Surrogate-model predictions

Pnma NiGe(011) on P-6m2 WC(10-11)
functional: estimated r2SCAN+rVV10
work of separation: 3.1 J/m²

cubic TmAu(110)/Co2Si-type Ni2Ge(100) stack
functional: estimated r2SCAN+rVV10
work of separation: 2.8 J/m²

L12 ScRh3(111)/pyroxene-type BiGaO3(010) stack
functional: estimated r2SCAN+rVV10
remark: this method failed a lab check: work of separation
work of separation: 1.6 J/m²

L12 ThRh3(100)/monoclinic NbSb2(20-1) stack
functional: estimated r2SCAN+rVV10
work of separation: 3.5 J/m²

cubic YZn(100)/tetragonal Rb2HgO2(001) stack
functional: estimated r2SCAN+rVV10
remark: this method failed a lab check: work of separation
work of separation: 0.64 J/m²

tetragonal Si3Ge(112) [diamond structure (110)]/orthorhombic CaBr2(010) stack
functional: estimated r2SCAN+rVV10
work of separation: 0.57 J/m²

cubic TbHg(111)/cubic K2Se(111) stack
functional: estimated r2SCAN+rVV10
remark: this method failed a lab check: work of separation
work of separation: 0.88 J/m²

monoclinic Pd7Se2(100)/orthorhombic AlInN2(010) [wurtzite (10-10)] stack
functional: estimated r2SCAN+rVV10
remark: this method failed a lab check: work of separation
work of separation: 2.15 J/m²

L12 NbRh3(100)/tetragonal Hf3Ge2(110) stack
functional: estimated r2SCAN+rVV10
work of separation: 4.97 J/m²

orthorhombic Zr3AlN(021)/trigonal TiTe2(0001) stack
functional: estimated r2SCAN+rVV10
work of separation: 1.59 J/m²

orthorhombic In4Te3(010)/cubic HfPdSn(100) stack
functional: estimated r2SCAN+rVV10
work of separation: 1.02 J/m²

orthorhombic Gd3NbO7(010)/rhombohedral RbSmO2(10-14) stack
functional: estimated r2SCAN+rVV10
work of separation: 1.1 J/m²

cubic V3Sn(100)/hexagonal Hf2S(0001) stack
functional: estimated r2SCAN+rVV10
work of separation: 3.69 J/m²

I4/mmm Ca4As2O(001) on I-4 ZnIn2Te4(100)
functional: estimated r2SCAN+rVV10
work of separation: 0.46 J/m²

I4/m Nb5Se4(100) on Immm Ti3B4(001)
functional: estimated r2SCAN+rVV10
work of separation: 1.7 J/m²

α-Ga(100)/trigonal Ta2C(01-11) stack
functional: estimated r2SCAN+rVV10
work of separation: 2.65 J/m²

Fm-3m MnO(100) on Fd-3m C(111)
functional: estimated r2SCAN+rVV10
work of separation: 1.53 J/m²

hexagonal Ru(0001)/body-centered cubic Na(110) stack
functional: estimated r2SCAN+rVV10
work of separation: 1.6 J/m²

tetragonal Nb5Si3(101)/rhombohedral ZnSnF6(01-12) stack
functional: estimated r2SCAN+rVV10
remark: this method failed a lab check: work of separation
work of separation: 2.26 J/m²

hexagonal Cr2AlC(0001)/orthorhombic InI(001) stack
functional: estimated r2SCAN+rVV10
remark: this method failed a lab check: work of separation
work of separation: 1.62 J/m²

orthorhombic Zr2Se(010)/orthorhombic Nb3B4(101) stack
functional: estimated r2SCAN+rVV10
work of separation: 3.91 J/m²

cubic YZn(110)/A15 Nb3Au(100) stack
functional: estimated r2SCAN+rVV10
work of separation: 3.32 J/m²

cubic PrH2(111)/monoclinic TaS3(10-1) stack
functional: estimated r2SCAN+rVV10
work of separation: 1.21 J/m²

orthorhombic TiGe2(010)/hexagonal MoSe2(0001) stack
functional: estimated r2SCAN+rVV10
remark: this method failed a lab check: work of separation
work of separation: 0.38 J/m²

cubic PrB6(111)/hexagonal Sc2O2S(0001) stack
functional: estimated r2SCAN+rVV10
remark: this method failed a lab check: work of separation
work of separation: 0.98 J/m²

hexagonal LiPd(0001)/orthorhombic Ru2Si(100) stack
functional: estimated r2SCAN+rVV10
work of separation: 3.31 J/m²

face-centered cubic Al(111)/orthorhombic Ir2Si(100) stack
functional: estimated r2SCAN+rVV10
work of separation: 4.61 J/m²

orthorhombic Ba2In2O5(100)/tetragonal Ba3In2O6(001) stack
functional: estimated r2SCAN+rVV10
work of separation: 1.28 J/m²

rhombohedral RbLaO2(10-14)/cubic C(110) stack
functional: estimated r2SCAN+rVV10
work of separation: 0.65 J/m²

MnP-structured IrSi(011)–Hf(0001) interface
functional: estimated r2SCAN+rVV10
remark: this method has passed no lab check, and failed one on pairs that react
work of separation: 4.4 J/m²

Pm-3m TlBr(110) on P-4m2 HgCdTe2(112) [zincblende (110)]
functional: estimated r2SCAN+rVV10
work of separation: 0.33 J/m²

monoclinic Hf2Te(001)/tetragonal WSi2(001) stack
functional: estimated r2SCAN+rVV10
work of separation: 1.81 J/m²